Task: estimate the ML-r2SCAN+rVV10 result for Ca(111) on IrSi(011) (MnP structure) (remark: this method failed a lab check).
Answer: work of separation 2.79 J/m²

Task: estimate the ML-r2SCAN result for Li7NbO6 (R3, no. 146).
Answer: bulk modulus 99 GPa

Task: estimate the ML-PBEsol result for the Mg2B3C3 (0001) surface (P63/mcm, no. 193).
Answer: work function 3.31 eV

Q: What does ML-r2SCAN give for the Sc3Rh4Fe (30-1) surface (C2/m, no. 12)?
A: The work function is 3.98 eV.

Task: estimate the ML-r2SCAN+U result for Ti3V2Sb(PO4)6 (R3, no. 146).
Answer: shear modulus 54 GPa

Task: estimate the ML model of the study of adsorption in HSE06 (starting from r2SCAN's structures) result for the (100) surface of Hf3Mg4Ta2Sn3 (P21/m).
Answer: adsorption energy of CO by HSE06 -1.45 eV

Q: What does ML-r2SCAN give for Pt2Ca3 (P-3m1, no. 164)?
A: The shear modulus is 22.9 GPa.

Q: What does ML-r2SCAN+rVV10 give for the (110) surface of Ca6AlGa2Sn2GeN9 (I-4)?
A: The surface energy is 1.14 J/m2.